# Properties predicted by machine learning for known or invented materials (not first-principles results)

At the ML-r2SCAN with HSE06 band edges level, the point defect Nᵢ in Sr₃Al₂N₄ (C2/c) (in the growth that favours it most) (remark: further charges may be stable) shows a formation energy with the Fermi level at midgap of 2.4 eV.
At the ML-r2SCAN+rVV10 level, amorphous Al-Ti-Hf-Zr-O (cation ratio Al:Ti:Hf:Zr = 29:27:25:19) (remark: a learned potential made the glass) shows a tensile modulus of 141 GPa.
According to ML-r2SCAN+rVV10 with HSE06 band edges, the point defect V_Se in Zn₂SSe (P-4m2) (in the growth that favours it most) (remark: further charges may be stable) has a formation energy with the Fermi level at midgap of 2.0 eV.
According to ML-r2SCAN+rVV10, AgPbScCl₆ (P-31c) has a hole effective mass mh* of 2.0 m_e.
According to ML-r²SCAN, GdScGeS5 (P-1) has a hole effective mass mh* of 1.1 m_e.
At the ML-r²SCAN level, Ca₂Si₂Sb₃N (001) (P-1) shows a surface energy of 0.3 J m⁻².
At the ML-r²SCAN level, Sc₅O₇(OH) (P6₃mc) shows a high-frequency dielectric constant of 4.1.
At the ML-r²SCAN level, Ca₄P₆N₁₂S (I-43m) (at 300 K) shows a phonon thermal conductivity of the isotopically pure crystal of 5 W/(m·K).
According to ML-r2SCAN+rVV10, Rb₇Na₇Li₂MgAg₁₄Se₁₆ (P-1) has a hole effective mass mh* of 1.1 m_e.
At the ML-r2SCAN+rVV10 with HSE06 band edges level, R3c ZnSnO3(11-20) on P42/mnm ZnF2(101), fit 3 shows a VBM of ZnSnO₃ relative to ZnF₂ of 1.2 eV.
At the ML-r²SCAN level, zirconium thallium carbide (P6₃/mmc) (remark: without LO-TO splitting) shows a highest-frequency Γ mode without LO–TO splitting of 557 cm⁻¹.
At the ML-r2SCAN+rVV10 level, F-43m LuNiSb(110) on P4mm BaTiO3(100) (remark: this method failed a lab check) shows a work of interfacial separation of 1.7 J m⁻².
At the ML-r2SCAN+rVV10 level, MnP2Se6 (R3) (at 300 K) shows a phonon thermal conductivity of the isotopically pure crystal of 4 W/(m·K).
At the ML-r2SCAN+D4 level, LaSiN₆ (P6/mmm) shows a shear modulus of 29 GPa.
According to ML-r²SCAN, ZrReAs (Pnma) has a predicted band gap Eg of 0.0 eV.
At the ML-B3LYP level, Sr₇MgMo₈O₃₂ (P1) shows a static εr of 10.
At the ML-r2SCAN+rVV10 with HSE06 band edges level, tetragonal NbAs (101) on a scheelite-type ZrGeO₄ (001) substrate (remark: this method failed a lab check) shows a φBn of 1.3 eV.
According to ML-r2SCAN with hybrid band edges, the a-B₀.₇Sc₀.₃O₀.₉₁N₀.₃₉/GaN interface (remark: a learned potential made the glass; this method failed a lab check) has a CBM of B₀.₇Sc₀.₃O₀.₉₁N₀.₃₉ relative to GaN of 3.0 eV.
According to ML-r²SCAN, the point defect V_Fe⁰ in Ru₉Fe₅ (P6₃/m) (Fe-rich) has an energy of formation of 2.0 eV.
According to ML-r2SCAN+rVV10, K₂Sc₄O₇ (P-31m) has a conduction-band effective mass of 1.5 m_e.
According to ML-HSE, CuPdO₃ (P-1) has a high-frequency dielectric constant of 8.
According to ML-r²SCAN, gadolinium trifluoride (Pnma) (at 300 K) has a phonon thermal conductivity of the isotopically pure crystal of 4 W/(m·K).
At the ML-HSEsol level, BeAl3As3Se (Pmn21) shows a static εr of 10.
At the ML-r2SCAN+rVV10 level, the point defect V_O⁰ in Ba₃Na₂Sr₃SiO₅ (Amm2) (O-rich) shows an energy of formation of 6.6 eV.
At the ML-r²SCAN level, the point defect V_Ca⁰ in CaB₂H₈ (C222) (Ca-rich) shows an energy of formation of 8.2 eV.
At the ML-r²SCAN level, CaPd3Se4 (Pm-3n) shows a B0 of 89 GPa.
At the ML-HSE level, C2H6BaBr8O4 (C2/c) shows a high-frequency dielectric constant of 3.1.
According to ML-r2SCAN, quasi-harmonic to first order, Y2Lu4Mg3Si6 (P4/mbm) has a direction-averaged linear expansion coefficient αL(300 K) computed with the r2SCAN functional of 11 ppm/°C.
According to ML-r²SCAN, CsRbNb₂O₆ (I4mm) has a ΔHf of -2.7 eV/atom.
According to ML-r²SCAN, the (110) surface of TaCoNiZn (I-4m2) has a work function Φ of 4.5 eV.
At the ML-r2SCAN+rVV10 level, amorphous Al₂₇.₉Ba₆Si₄.₇Mg₄.₃O₄₇.₉N₉.₁ (remark: a learned potential made the glass) shows an energy of formation from the elements of -2.9 eV/atom.
At the ML-r²SCAN level, MnV₃S₈ (R-3) shows a predicted band gap Eg of 0.0 eV.